| Formula | Symmetry | Case | Functional | IP [eV] |
|---|---|---|---|---|
| NbFeBr6 | P-1 | (01-1) face, from the bulk band edges | ML-r2SCAN+U | 5.95 |
| Ba2SiSe4 | P21/m | (10-1) surface, from the bulk band edges | ML-r2SCAN+rVV10 | 4.41 |
| o-MgB12C2 | - | (110) face, from the bulk band edges | ML-DFT-HSE06 | 5.64 |
| NiSb2F12 | P-1 | (001) face, from the bulk band edges | ML-r2SCAN+rVV10 | 10.65 |
| Ca3InB3O9 | R-3 | (01-12) face, from the bulk band edges | ML-DFT-HSE06 | 7.30 |
| ordered Ba3SrTa1.75Nb0.25O9 | I-4 | (102) face, from the bulk band edges | ML-r2SCAN+U | 4.74 |
| K2CsBP2 | C2/c | (010) face, from the bulk band edges | ML-DFT-HSE06 | 2.90 |
| AgLiRbTe3C3N3 | P21 | (001) face, from the bulk band edges | ML-DFT-HSE06 | 5.42 |
| Ba3TiCu6Se8 | Pa-3 | (110) surface, from the bulk band edges | ML-DFT-HSE06 | 4.72 |
| Ba2YCu5Se6 | C2/m | (130) surface, from the bulk band edges | ML-DFT-HSE06 | 4.51 |
| Mg(BF4)F | C2/c | (110) surface, from the bulk band edges | ML-r2SCAN+U | 10.65 |
| In3AlSb4 | P-43m | (100) surface, from the bulk band edges | ML-r2SCAN+rVV10 | 4.57 |